| formula | symmetry | theory | remark | result |
|---|---|---|---|---|
| DyHf15N16 | Im-3m | ML-DFT-r2SCAN | - | K_0 279 GPa |
| cubic Al2O3(110) with a CuAlSe2(110) overlayer | - | ML-r2SCAN+rVV10 | this method failed a lab check | interfacial work of separation 1.10 J/m^2 |